# Learned estimates of DFT results for real and hypothetical materials (not simulated directly)

Calculations on the Y-Mn-In-Au compound Y4Mn2In3Au6 [P63/mmc] with ML-r2SCAN yield a plasma energy ħω_p of 2.70 eV.

Calculations on the Sc-Pt-Zn compound Sc3Pt2Zn9 [Immm] with ML-r2SCAN yield a plasma energy ħω_p of 3.93 eV.